# Output of a DFT surrogate (not first-principles results)

ML-DFT (r2SCAN) run on Ba3CdAgP3 (space group P-1) finished: shear modulus μ = 23.6 GPa
ML-r2SCAN+rVV10 run on C16H11Br4O3Re (space group P-1) finished: hole eff. mass = 14.3 m0
ML-HSE06 + spin-orbit coupling run on AlxGa1−xAs (x = 0.5)–InxGa1−xAs (x = 0.375) heterointerface, coherently strained to (001)-oriented GaAs (remark: this method failed a lab check) finished: ΔEc (In0.375Ga0.625As relative to Al0.5Ga0.5As) = -0.71 eV
ML-DFT (r2SCAN) run on FrNi2Te3 (space group P-3m1), temperature: 300 finished: direction-averaged phonon thermal conductivity of the isotopically pure crystal at 300 K from the Boltzmann transport equation with r2SCAN = 1.28 W/m-K
ML-DFT (r2SCAN) run on (0001)-oriented Hf11N12 surface (space group R-3m) finished: WF = 5.78 eV
ML-DFT (r2SCAN) run on Si3O4 (space group C2), evaluated at temperature T = 300 K finished: κ_lat without phonon-isotope scattering = 17.2 W/m-K
ML-r2SCAN+rVV10 run on Sr (001)/AlF3 (11−20) (remark: this method failed a lab check) finished: reversible work per unit area to separate the interface into two free surfaces = 0.93 J m-2
ML-DFT (r2SCAN) run on amorphous SiO2/HfO2 with a mixed-oxide dipole layer (75% Gd, 25% Sn) (remark: a learned potential made the glass; this method failed a lab check; the HfO2 is largely crystalline) finished: threshold voltage shift = -0.359 V